Neural-network predictions for possibly hypothetical materials (not simulated directly):

compound; symmetry; case; theory; remark; result
CdGa4As4S; R3m; neutral vacant sulfur site (Va(S)), S-rich; ML-DFT (r2SCAN); -; E_form 2.71 eV
BiPO4 (bismuth(III) phosphate); I4_1/amd; -; ML-DFT (r2SCAN); -; ε_∞ (r2SCAN) 3.99
CsUTaO6; Imma; -; ML-DFT (r2SCAN); -; conduction-band effective mass 26.4 m0
KNbO3/SrZrO3 heterojunction grown on SrTiO3(001); -; -; an ML model of a dielectric-dependent hybrid+SOC; this method failed a lab check; valence band discontinuity ΔE_v (positive if higher in the first layer) 0.34 eV
Ag2Pt(TeO3)2; C2/m; -; ML-hybrid DFT (HSE06); -; predicted band gap 2.23 eV
K2HgO2(001) grown on Cu2ZnSnS4(100), coincidence cell 2; -; -; ML-r2SCAN+rVV10; this method failed a lab check; work per unit area to separate the interface into two free surfaces 0.24 J m⁻²
BaMn2O(AsO4)2; C2; (10-1) surface, from the bulk band edges; ML-r2SCAN+U; -; valence band maximum below the vacuum level 6.89 eV
BaU4O8(PO4)2; Ama2; -; ML-r2SCAN+U; without LO-TO splitting; highest Γ-point phonon frequency 1079 cm^-1
WSe2Cl2; P-1; (001) surface; ML-r2SCAN+rVV10; -; specific surface energy 0.14 J m⁻²
glassy As-Ge-S-Se (24 at.% Ge, 15 at.% S and 10 at.% Se, balance As); -; -; ML-r2SCAN+rVV10; a learned potential made the glass; mass density 4.43 g/cm3
InxGa1−xP (x = 0.75)/InxAl1−xAs (x = 0.25) heterojunction grown on GaAs(001); -; -; ML-HSE06+SOC; this method failed a lab check; valence band discontinuity ΔE_v (positive if higher in the first layer) -0.09 eV
Ba8Nb2Ni3Te8Au7; P3m1; -; ML-r2SCAN+rVV10; -; predicted band gap 0.00 eV